Values estimated by a neural network

ML-r2SCAN gives Zn6Si4Ag3Pt19 (space group P4/mmm) an ε2 at 2 eV excluding the intraband (Drude) term of 21.
ML-r2SCAN gives ZrCu3Si2 (space group C2/m) an ε2 at 2 eV excluding the intraband (Drude) term of 19.
ML-r2SCAN gives La2CoRh2Ir2B4 (space group Fmmm) an ε2 at 2 eV excluding the intraband (Drude) term of 21.
ML-r2SCAN predicts that Ba3Pd2Sn (space group P4/mmm) has an ε2 at 2 eV excluding the intraband (Drude) term of 14.
ML-r2SCAN gives GaYPd2In4 (space group Amm2) an ε2 at 2 eV excluding the intraband (Drude) term of 24.
ML-r2SCAN predicts that BaCu2B2 (space group I4/mmm) has an ε2 at 2 eV excluding the intraband (Drude) term of 10.
ML-r2SCAN predicts that Y6Ag5Ga (space group Cmmm) has an ε2 at 2 eV excluding the intraband (Drude) term of 9.
ML-r2SCAN predicts that Ca6La3CuGe2 (space group P4/mmm) has an ε2 at 2 eV excluding the intraband (Drude) term of 14.